Estimates from a network trained on simulations for materials that may not exist:

a-Ge0.2Si0.23Sb0.06Se0.51
functional: ML-r2SCAN with HSE06's shift
remark: a learned potential made the glass; this method failed a lab check
estimated band gap energy by the Tauc method: 1.3 eV

O in hcp Co at 400 K
functional: ML-r²SCAN
grain boundary segregation free energy: -0.9 eV

Pd2NiCu5Y3 [Immm], (100) surface plane
functional: ML-r²SCAN
work function Φ: 3.7 eV

Mg18Hf16Ge3As3N8 [Fm-3m]
functional: ML-r²SCAN
ΔEf: -0.8 eV per atom